Output of a DFT surrogate for possibly hypothetical materials (not calculations):

Formula; Symmetry; Theory; Optical absorption per unit volume of a small spherical particle in water between 700 and 1350 nm [μm²/μm³]
Mg2Ta2IrRu2; No. 65; ML-r2SCAN; 4.19